Approximate values from a learned model for possibly hypothetical materials.

La4MgSi3O13 [P1] | ML-r²SCAN | static permittivity 15.8
brushite CaHPO4·2H2O | ML-r2SCAN and r2SCAN+rVV10 | static permittivity 6.23
UPb2TeO8 [P21/c] | ML-r²SCAN | static permittivity 22.5
VAsO5 [Cc] | ML-r2SCANh | static permittivity 9.9
Ge2SiO4 [Pnma] | ML-r2SCAN+U and HSE06 | static permittivity 8.9
Ga2Sr2O5 [Ima2] | ML-r²SCAN | static permittivity 14.2
Th2La3Se5S3O2 [Pmn21] | ML-r²SCAN | static permittivity 21.0
Mo2LiNaK2O8 [P21/c] | ML-r²SCAN | static permittivity 6.9